Crystal; Space group; Case; Functional; Defect formation enthalpy ΔHf [eV]
ZnSnTe; P213; neutral Te vacancy, Te-rich; ML-r²SCAN+rVV10; 2.32
BaEr2CuO5; Immm; neutral O vacancy, O-rich; ML-r²SCAN+U; 3.48
V₂ZnSi₃; P4/mmm, #123; neutral zinc-site vacancy, zinc-rich environment; ML-r²SCAN; 0.66
YRu₂In; Pmma, #51; neutral yttrium-site vacancy, yttrium-rich environment; ML-r²SCAN; 3.18
LaPd₂Si₂; I4/mmm, #139; neutral palladium-site vacancy, palladium-rich environment; ML-r²SCAN; 1.95
AcY₇Ag₂Si₆As₄; Cm, #8; neutral yttrium-site vacancy, yttrium-rich environment; ML-r²SCAN; 4.44
Rh₂CaGa; Fm3̄m, #225; neutral gallium-site vacancy, gallium-rich environment; ML-r²SCAN; 3.46
Mo₆FeGe₃N₂; P2₁, #4; neutral nitrogen-site vacancy, nitrogen-rich environment; ML-r²SCAN; 1.07